Estimates for ideal, clean interfaces

crystal	theory	remark	work of separation W_sep [J/m2]
cubic Ca(100) deposited on orthorhombic BaCO3(101)	surrogate r2SCAN+rVV10	this method failed a lab check: work of separation	0.69